Values estimated by a neural network for possibly hypothetical materials.

ML-r2SCAN predicts that amorphous Zn60Ga18Si16Sn6 oxide (remark: a learned potential made the glass) has a static relative permittivity of 11.0.
ML-r2SCAN gives amorphous silicon zirconium calcium oxynitride (Zr/(Si+Zr+Ca) = 0.22, Ca/(Si+Zr+Ca) = 0.06, N/(N+O) = 0.39) (remark: a learned potential made the glass) a static relative permittivity of 9.7.
ML-r2SCAN gives a-In0.72Sc0.17Bi0.11O1.5 (remark: a learned potential made the glass) a static relative permittivity of 18.4.
ML-r2SCAN gives a-La0.67Hf0.33O1.67 (remark: a learned potential made the glass) a static relative permittivity of 23.9.